Surrogate-model predictions

Q: What does ML-estimated HSE06 give for the P_Ga substitutional defect next to an extra Ga atom between lattice sites in alpha-GaN?
A: The reaction energy gain for P_Ga(0) + Ga_i(+1) → P_Ga–Ga_i(+1) is 2.29 eV.

Q: What does ML-predicted r2SCAN give for Sc-site Y with an adjacent Sc vacancy [-3] in Sc2O3 [Ia-3] (bixbyite)?
A: The migration enthalpy is 2.72 eV.